Surrogate-model predictions

compound; space group; system; functional; result
HfO2; Pca21; Cu on Hf's site next to Mg on Hf's site; ML-estimated HSE; binding energy (> 0 is attractive) for (Cu_{Hf}–Mg_{Hf})× formed from Cu_{Hf}× + Mg_{Hf}× 1.45 eV
theta-Al2O3; -; Cr-F pair (Cr_{i}–F_{O}); ML-estimated HSE; binding energy (> 0 is attractive) for neutral pair from neutral constituents 1.34 eV
4H-SiC; P63mc; O-Pt pair (O_{i}–Pt_{Si}); ML-predicted HSE; binding energy (> 0 is attractive) for neutral pair from neutral constituents 1.06 eV
wurtzite GaN; P63mc; Sc on Ga's site next to Y on Ga's site; ML-HSE; binding energy (> 0 is attractive) for (Sc_{Ga}–Y_{Ga})× formed from Sc_{Ga}× + Y_{Ga}× 0 eV